Estimates, from a fitted model

# ML-estimated enthalpy of formation [eV/atom]; ML-estimated melting point [kelvin]; ML-estimated highest zone-centre phonon frequency [meV]
PdCMo: -0.02 1745 93.9
Zr-Pt compound Zr3Pt2: -0.9 1962 28.2
SbHCu2F6: -1.8 585 168
Rh2Br6: -0.59 730 30.6
La-Rh compound LaRh: -0.71 1487 17.5
ErOF: -4.2 2379 65.1
AsO (arsenic monoxide): -1.0 645 88.7
LiAs3: -0.27 774 46.3